Estimated by a model fitted to DFT

[ML-estimated r2SCAN+rVV10] P21/m TaSe3(001) on Fm-3m HfN(100): interface separation energy = 1.92 J m-2
[ML-estimated r2SCAN+rVV10] film of Na(110) on C-terminated W2C(110) (ζ-Fe2N structure) (remark: this method has passed no lab check, and failed one on pairs that react): work of interfacial separation per unit area = 1.46 J m-2